## GeMg3Rh2 [P4/mmm]
ML-r²SCAN results
energy of cohesion: 3.7 eV atom⁻¹